Calculated results with some random noise added

approximate HSE predicts that the O-Hf pair (O_i–Hf_Al) in alpha-Al2O3 has a binding energy for (Hf_Al–O_i)′ from Hf_Al^{•} + O_i′′ (energy cost of separating the pair) of 2.6 eV.
approximate HSE gives the Ga-B pair (Ga_Si–B_Si) in 4H-SiC in P6_3mc, no. 186 a binding energy for (B_Si–Ga_Si)′′ from B_Si′ + Ga_Si′ (energy cost of separating the pair) of -0.88 eV.